# Surrogate-model predictions for known or invented materials

Calculations on PoSe3Sn4 (space group Pm, No. 6) with ML-r²SCAN+rVV10, quasi-harmonic to first order yield a r²SCAN orientation-averaged coefficient of linear thermal expansion at room temperature of 13.3 ppm/K. With ML-r²SCAN, quasi-harmonic to first order, we obtain for In2Pd2Sn (space group P-3m1, No. 164) a r²SCAN orientation-averaged coefficient of linear thermal expansion at room temperature of 14.4 ppm/K. With ML-r2SCAN, we obtain for LiP3Zn4 (space group R-3m, No. 166) a mean linear CTE at room temperature of 19.4 ppm/K. Calculations on Cr2TiW (space group Fm-3m, No. 225) with ML-r2SCAN yield a mean linear CTE at room temperature of 7.2 ppm/K. With ML-r2SCAN, we obtain for CdTa2O6 (space group Pnma) a mean linear CTE at room temperature of 6.9 ppm/K. With ML-r²SCAN, quasi-harmonic to first order, we obtain for TiPd3 (space group I4/mmm) a r²SCAN orientation-averaged coefficient of linear thermal expansion at room temperature of 11.3 ppm/K. With ML-r2SCAN, we obtain for As2MgSi (space group I-42d, No. 122) a mean linear CTE at room temperature of 5.0 ppm/K. With ML-r2SCAN, we obtain for Li2MnO4Ti (space group P4122, No. 91) a mean linear CTE at room temperature of 17.0 ppm/K. With ML-r2SCAN, we obtain for La8Sc5Ti3 (space group R-3m, No. 166) a mean linear CTE at room temperature of 11.2 ppm/K. With ML-r²SCAN, quasi-harmonic to first order, we obtain for O48Sn16TcZr7 (space group P-31m, No. 162) a r²SCAN orientation-averaged coefficient of linear thermal expansion at room temperature of 4.3 ppm/K. Calculations on Ge2Pd2Pt4Si (space group Immm, No. 71) with ML-r²SCAN, quasi-harmonic to first order yield a r²SCAN orientation-averaged coefficient of linear thermal expansion at room temperature of 10.9 ppm/K. Calculations on CdNSc2 (space group Pmmn, No. 59) with ML-r²SCAN, quasi-harmonic to first order yield a r²SCAN orientation-averaged coefficient of linear thermal expansion at room temperature of 10.7 ppm/K. With ML-r²SCAN+U, we obtain for BaCuLa2O5 (space group Cc, No. 9) a mean linear CTE at room temperature of 11.8 ppm/K. With ML-r²SCAN, quasi-harmonic to first order, we obtain for Co2O4Zn (space group P4122, No. 91) a r²SCAN orientation-averaged coefficient of linear thermal expansion at room temperature of 6.4 ppm/K. With ML-r²SCAN, quasi-harmonic to first order, we obtain for O4SZn (space group I-4, No. 82) a r²SCAN orientation-averaged coefficient of linear thermal expansion at room temperature of 8.5 ppm/K. With ML-r²SCAN, quasi-harmonic to first order, we obtain for Ir15N12Ru5 (space group Cmm2, No. 35) a r²SCAN orientation-averaged coefficient of linear thermal expansion at room temperature of 5.1 ppm/K. Calculations on CdCsDySe3 (space group Cmcm, No. 63) with ML-r²SCAN+rVV10, quasi-harmonic to first order yield a r²SCAN orientation-averaged coefficient of linear thermal expansion at room temperature of 19.4 ppm/K. With ML-r²SCAN, quasi-harmonic to first order, we obtain for FeRuGa2 (space group I-4m2) a r²SCAN orientation-averaged coefficient of linear thermal expansion at room temperature of 10.9 ppm/K. With ML-r2SCAN, we obtain for BiPtO4 (space group P1) a mean linear CTE at room temperature of 6.4 ppm/K. With ML-r2SCAN, we obtain for Co3MnV4 (space group Im-3m, No. 229) a mean linear CTE at room temperature of 7.9 ppm/K. Calculations on TiMo2C3 (space group Immm) with ML-r2SCAN yield a mean linear CTE at room temperature of 6.6 ppm/K. Calculations on Mg2N8Si5 (space group P21, No. 4) with ML-r²SCAN, quasi-harmonic to first order yield a r²SCAN orientation-averaged coefficient of linear thermal expansion at room temperature of 2.5 ppm/K. Calculations on Fe2VS4 (space group C2/m) with ML-r²SCAN+rVV10 yield a mean linear CTE at room temperature of 12.4 ppm/K. With ML-r2SCAN, we obtain for CaRh3 (space group Pm-3m, No. 221) a mean linear CTE at room temperature of 12.7 ppm/K. Calculations on B6C6Na5 (space group P-31m, No. 162) with ML-r²SCAN, quasi-harmonic to first order yield a r²SCAN orientation-averaged coefficient of linear thermal expansion at room temperature of 11.3 ppm/K. With ML-r2SCAN, we obtain for SbSe3Si (space group R-3, No. 148) a mean linear CTE at room temperature of 13.9 ppm/K. With ML-r2SCAN, we obtain for Al2Li3MnSi4 (space group Cmmm, No. 65) a mean linear CTE at room temperature of 18.1 ppm/K. Calculations on OSn3 (space group R32, No. 155) with ML-r²SCAN, quasi-harmonic to first order yield a r²SCAN orientation-averaged coefficient of linear thermal expansion at room temperature of 14.3 ppm/K. With ML-r2SCAN, we obtain for ordered Hf0.75Zr2.25O (space group P-31c, No. 163) a mean linear CTE at room temperature of 7.1 ppm/K. With ML-r2SCAN, we obtain for Ca2Si5N8 (space group Cc) a mean linear CTE at room temperature of 3.1 ppm/K. Calculations on BrCeO3Ti (space group Pbcn, No. 60) with ML-r²SCAN+U yield a mean linear CTE at room temperature of 10.4 ppm/K. Calculations on Pd3B2 (space group P4/mbm) with ML-r2SCAN yield a mean linear CTE at room temperature of 10.4 ppm/K.